Rough figures, taken from calculations and perturbed at random

Within approximate HSE06, Nb on Hf's site next to a vacancy of O in monoclinic HfO2 (P21/c) is found to have a transition level below conduction band (+2/+1) of 2.22 eV. Within approximate HSE06, V$_{Y}$ in cubic Y$_{2}$O$_{3}$ (Ia$\bar{3}$) (remark: the host may rearrange around v_Y(+1)) is found to have a transition level below conduction band (+1/0) of 4.73 eV. The Ge$_{La}$–Zr$_{La}$ center in A-La$_{2}$O$_{3}$ was studied in approximate HSE06 (remark: the host may rearrange around Ge_La–Zr_La(+3)), where its transition level below conduction band (+3/+2) equals 4.84 eV. Si on Ga's site next to a vacancy of As in zinc-blende GaAs (F-43m) was studied in approximate HSE06 (remark: Si_Ga–v_As can rearrange into a lower defect), where its transition level below conduction band (+2/0) equals 0.52 eV.